formula & space group & case & method & remark & IP [eV] \\
\hline
K4Pt5I6Cl12 & P-1 & (-111) surface & ML-r²SCAN+D4 & - & 6.2 \\
rhombohedral InGaAsPCl$_{2}$ & R$\bar{3}$m, No. 166 & (0001) surface & ML-DFT-r2SCAN & - & 5.9 \\
Li2Si2O5 & Pbcn & (100) surface & ML-DFT-r2SCAN & - & 6.5 \\
rhombohedral Ga$_{2}$SnSe$_{4}$ & R$\bar{3}$m, No. 166 & (0001) surface & ML-r²SCAN+rVV10 & - & 4.9 \\
orthorhombic CoZn$_{2}$Te$_{3}$ & Imm2, No. 44 & (100) surface & ML-r²SCAN+rVV10 & - & 5.3 \\
monoclinic Cu$_{2}$PtO$_{4}$ & P2$_{1}$/m, No. 11 & (001) surface & ML-DFT-r2SCAN & - & 5.8 \\
rhombohedral YEr$_{2}$Ag$_{3}$O$_{6}$ & R3m, No. 160 & (11$\bar{2}$0) surface & ML-DFT-r2SCAN & 4f levels left out & 4.9 \\
Ba3SiSe5 & I4/mcm & (102) surface & ML-DFT-r2SCAN & - & 4.3 \\
V4AsNTa2O12 & P21 & (001) surface & ML-DFT-r2SCAN & - & 6.3 \\
trigonal Bi$_{15}$Mg$_{32}$SbO$_{72}$ & P3, No. 143 & (21$\bar{3}$0) surface & ML-DFT-PBEsol & - & 5.9 \\
orthorhombic BaCr$_{2}$S$_{4}$ & Pmmn, No. 59 & (010) surface & ML-DFT-r2SCAN & - & 3.2 \\
rhombohedral Ac$_{6}$UO$_{12}$ & R$\bar{3}$, No. 148 & (0001) surface & ML-DFT-r2SCAN & - & 5.1 \\